Estimated by a model fitted to DFT

Within ML-predicted r2SCAN+rVV10, R-3 YI3 (0001) deposited on I4_1/a CaMoO4 (112) is found to have an interfacial work of separation of 0.2 J/m². Fm-3m GeTe (111) deposited on P6_3mc BeO (11-20) was studied in ML-predicted r2SCAN+rVV10, where its interfacial work of separation equals 0.3 J/m². Within ML-predicted r2SCAN+rVV10, Pm-3m VIr3 (100) deposited on Cm AlGa3N4 (010) [wurtzite (11-20)] (remark: this method failed a lab check: work of separation) is found to have an interfacial work of separation of 4.2 J/m². Pnma SrRuO3 (010) deposited on Cmc2_1 Bi2GeO5 (100) was studied in ML-predicted r2SCAN+rVV10 (remark: this method failed a lab check: work of separation), where its interfacial work of separation equals 1.9 J/m². Within ML-predicted r2SCAN+rVV10, Fm-3m YSb(100) on Fm-3m PtIn2(110) is found to have an interfacial work of separation of 1.2 J/m². Pm-3m Ti3AlC(111) on Pm-3n V3Sn(111) was studied in ML-predicted r2SCAN+rVV10, where its interfacial work of separation equals 4.4 J/m². Within ML-predicted r2SCAN+rVV10, Pm-3m BaSnO3 (110) deposited on Fddd Sc2S3 (001) is found to have an interfacial work of separation of 1.8 J/m². Within ML-predicted r2SCAN+rVV10, Fm-3m VN (100) deposited on P-3m1 Ti2O (0001) is found to have an interfacial work of separation of 4.3 J/m². R-3m CuCrO2(1-102) on F-43m CdTe(100) was studied in ML-predicted r2SCAN+rVV10, where its interfacial work of separation equals 0.5 J/m². Within ML-predicted r2SCAN+rVV10, a film of La (111) on anti-CdI2-structured Nb2C (01−11) (remark: this method has passed no lab check, and failed one on pairs that react) is found to have an interfacial work of separation of 2.7 J/m². Within ML-predicted r2SCAN+rVV10, P6/mmm LaCu2 (10-10) deposited on R-3m Sb (0001) is found to have an interfacial work of separation of 1.7 J/m². P63/mmc Hf(0001) on Fm-3m Th(100) was studied in ML-predicted r2SCAN+rVV10, where its interfacial work of separation equals 2.8 J/m². Within ML-predicted r2SCAN+rVV10, Pnma YCuS2 (100) deposited on Pm-3m KMgH3 (100) is found to have an interfacial work of separation of 0.3 J/m². Fm-3m Li3Sb (100) deposited on Fm-3m MgS (100) was studied in ML-predicted r2SCAN+rVV10, where its interfacial work of separation equals 0.6 J/m². Within ML-predicted r2SCAN+rVV10, Pnnm RuP2 (010) deposited on P6_3/mmc CuAlO2 (11-20) is found to have an interfacial work of separation of 1 J/m². P2_1/m ZrTe3 (001) deposited on Fdd2 Ba3P4 (110) was studied in ML-predicted r2SCAN+rVV10 (remark: this method failed a lab check: work of separation), where its interfacial work of separation equals 0.6 J/m². Fd-3m YIr2 (100) deposited on R-3m SrSn2As2 (0001) was studied in ML-predicted r2SCAN+rVV10, where its interfacial work of separation equals 1.9 J/m². Within ML-predicted r2SCAN+rVV10, I4/mcm TiSb2(112) on C2/m TaTe2(20-1) is found to have an interfacial work of separation of 0.6 J/m². Pmmn Cu3Sn(100) on R3m MoS2(0001) was studied in ML-predicted r2SCAN+rVV10 (remark: this method failed a lab check: work of separation), where its interfacial work of separation equals 0.5 J/m². Fm-3m CaF2(111) on R-3m NaLuS2(10-14) was studied in ML-predicted r2SCAN+rVV10, where its interfacial work of separation equals 0.5 J/m². Within ML-predicted r2SCAN+rVV10, P4/nmm Ta2Se(001) on I-42d SiO2(110) (remark: this method failed a lab check: work of separation) is found to have an interfacial work of separation of 0.6 J/m². Within ML-predicted r2SCAN+rVV10, I4/mcm Co2B (101) deposited on Fd-3m YNi2 (100) is found to have an interfacial work of separation of 3.9 J/m². a film of TiAl (101) on CrB-structured YSi (010) was studied in ML-predicted r2SCAN+rVV10 (remark: this method has passed no lab check, and failed one on pairs that react), where its interfacial work of separation equals 2 J/m². Within ML-predicted r2SCAN+rVV10, R-3 CaSnO3 (01-12) deposited on P4_2/nmc HfO2 (101) is found to have an interfacial work of separation of 1.7 J/m². P4/nmm ThOSe (001) deposited on C2/c NdB3O6 (10-1) was studied in ML-predicted r2SCAN+rVV10, where its interfacial work of separation equals 0.4 J/m². Within ML-predicted r2SCAN+rVV10, I4/mcm V5Si3(101) on Fd-3m YPt2(111) is found to have an interfacial work of separation of 4 J/m². Pm-3m CuAu3(110) on P21/c XeF4(10-2) was studied in ML-predicted r2SCAN+rVV10 (remark: this method failed a lab check: work of separation), where its interfacial work of separation equals 2 J/m². Pnma SrZrO3 (010) deposited on Fm-3m PbF2 (110) was studied in ML-predicted r2SCAN+rVV10, where its interfacial work of separation equals 1 J/m². Pm-3m LaPd3(110) on Pm-3n V3Si(110) was studied in ML-predicted r2SCAN+rVV10, where its interfacial work of separation equals 4.3 J/m². Within ML-predicted r2SCAN+rVV10, I4/m Hf5Te4 (100) deposited on F-43m ZrCoBi (110) (remark: this method failed a lab check: work of separation) is found to have an interfacial work of separation of 1.6 J/m². Within ML-predicted r2SCAN+rVV10, Im-3m V (111) deposited on Cmcm CrB (010) is found to have an interfacial work of separation of 5.6 J/m². Within ML-predicted r2SCAN+rVV10, Pnma CoB(001) on Pnma GdAlO3(110) (remark: this method failed a lab check: work of separation) is found to have an interfacial work of separation of 1.9 J/m².